# Predictions of a model fitted to DFT for materials that may not exist (not simulated directly)

According to ML-r²SCAN, InZn5Ba12 [Immm] has a total magnetic moment per atom of 0.037 μ_B/atom.

According to ML-r²SCAN, OsSrF6 [C2] has a largest magnetic moment from the spin density integrated over an atomic sphere of 1.04 μB.

According to ML-r2SCAN shifted to the HSE06 gap, Rb2PtS3B3N3 [P2_1/c] has a refractive-index anisotropy at 589 nm of 0.62.

At the ML-HSE06, of the electrons alone, at long wavelengths level, InNaK2P2 [Ibam] shows a refractive index of 2.41.